Predictions of a model fitted to DFT for known or invented materials

Q: What does an ML model of a dielectric-dependent hybrid + SOC give for Bi0.5Y0.5LuO3/LaSc0.75Al0.25O3 grown on SrZrO3(001) (remark: this method failed a lab check)?
A: The hole barrier from the first layer into the second layer is 0.9 eV.

Task: estimate the ML-HSE06 result for BaBe2S3 (P21/m).
Answer: estimated E_gap 3.2 eV

Task: estimate the ML-r2SCAN and r2SCAN+rVV10 result for ordered ZnTe0.75Se0.0625S0.1875 (I-4m2).
Answer: static dielectric constant κ 10

Q: What does ML-r2SCAN+rVV10 give for InP (100) with a PbBrF (001) overlayer, fit 2 (remark: this method failed a lab check)?
A: The work of separation is 0.5 J/m^2.

Task: estimate the ML-r2SCAN result for MgO3Si (R-3) (for T = 300 K).
Answer: phonon thermal conductivity of the isotopically pure crystal 26 W/mK

Task: estimate the ML-r2SCAN result for HfAs (P63/mmc).
Answer: mean linear CTE at 300 K 9 10⁻⁶/K

Q: What does ML-r2SCAN give for BaIrGa2Al4 (P4/mmm)?
A: The bulk modulus B0 is 80 GPa.

Task: estimate the ML-B3LYP result for Ac3HO8Zr2 (Fd-3m).
Answer: formation enthalpy -3.4 eV/atom